Machine-learning estimates, not calculations

1. hexagonal BN, pair made of a C dopant on a B site and a Mo dopant on a B site: ML-HSE06 hybrid DFT binding energy (positive if they attract) (between neutral defects) 1.02 eV
2. diamond cubic Si [Fd-3m], pair made of substitutional Sn and a vanadium interstitial defect: ML-HSE06 hybrid DFT (remark: shallow levels aren't counted) transition level above valence band (+2/+1) 0.4 eV
3. ZrHfO4 [Pc], pair made of an Ag dopant on a Hf site and a Ba dopant on a Hf site, ordered arrangement of the alloy atoms: ML-estimated HSE06 hybrid DFT binding energy (positive if they attract) (Ag_Hf(0) + Ba_Hf(0) → Ag_Hf–Ba_Hf(0)) 1.27 eV
4. zinc-blende InP [F-43m], Hf on In's site next to P on In's site: estimated HSE06 hybrid DFT (remark: shallow levels aren't counted) transition level above valence band (+3/+2) 0.61 eV
5. alpha-quartz SiO2 [P3221], Ba on Si's site next to F on O's site: ML-estimated HSE06 hybrid DFT binding energy (positive if they attract) (between neutral defects) 6.5 eV
6. m-ZrO2, pair made of a Cd dopant on a Zr site and a Si dopant on a Zr site: surrogate HSE06 hybrid DFT (remark: shallow levels aren't counted) transition level above valence band (-1/-2) 1.34 eV
7. BAs [F-43m], H diffusing interstitially, zinc-blende, charge state -1: surrogate HSE06 hybrid DFT migration barrier 1.13 eV
8. wurtzite BeO [P63mc], F on O's site next to Lu on Be's site: ML-predicted HSE06 hybrid DFT (remark: shallow levels aren't counted) transition level above valence band (0/-2) 7.79 eV